Surrogate-model predictions

Task: estimate the ML-predicted r²SCAN+rVV10 result for an orthorhombic KCuO2(010)/orthorhombic InGaN2(010) [wurtzite (10-10)] stack.
Answer: work of separation per unit area 0.5 J m⁻²

Q: What does ML-predicted r²SCAN+rVV10 give for a tetragonal BaHCl(001)/cubic GaSb(110) stack?
A: The work of separation per unit area is 0.2 J m⁻².